# Approximate values from a learned model for known or invented materials (not simulated directly)

With ML-DFT (r2SCAN), we obtain for ZnPdCrSn (space group F-43m) an ε″ (interband, 0.75 eV) of 16.3.

With ML-DFT (r2SCAN), we obtain for Hf2Th3Mn10Si10 (space group I4/mmm) an ε″ (interband, 0.75 eV) of 42.4.